Estimates, from a fitted model

Columns: ML-estimated bandgap [electronvolts]; ML-estimated linear thermal expansivity [10⁻⁶/K]
Tl2Hg3O4 is 2.02 18.2
ErZr2ZnSbO5 is 1.32 10.0
Ag2HgSiS4 is 2.20 6.5
K5La3F14 is 9.15 24.1
Se0.2Te0.8Sn0.7Pb0.3 is 0.09 20.8
Cs2NiW2Se6 is 0.49 21.4
SiGeSO5 is 5.52 10.3
In2VCoO6 is 1.51 10.1
Ba1.3Sr0.7ZnWO6 is 3.60 11.5
K2Ag4Te3 [C2/m] is 1.02 29.3
BaY1.8Al0.2O4 is 5.28 10.6
In0.97Ga0.03P is 1.41 4.9
K2SnAsSbS6 [P-3] is 1.76 24.3
Ag3PSe3 [R3c] is 2.01 17.9
Pb0.4Ca0.3Sr0.297Ba0.003TiO4 [I4_1/a] is 2.87 9.4
BaHfHgS4 is 2.43 11.1
MoSeO6 [C2/c] is 3.07 17.8
Li2Hg3Se4 is 1.22 16.6
SmCrO2 is 0.84 9.7
TiClS is 1.42 19.6
Pr2Ge2O7 is 4.73 8.5
FeBaMo3O8 is 0.88 8.3
SrSbBrO2 is 3.44 18.2
Ge7H5BrClNO2 is 2.93 20.4
AlN0.85O0.15 is 5.62 4.0
Na4CdSn2Se6 is 1.94 21.9
Sr3MgTa2O9 [P-3m1] is 4.46 8.7
NaCd1.2Sn0.8O4 is 2.80 13.9
K2Pd0.08Pt0.92Br4 is 1.75 44.3
MgLa2Ni2O6 [C2/c] is 2.97 12.7
SrMnH9 is 2.68 20.2
Ba2Zn2Sn2GeSe10 is 2.05 12.6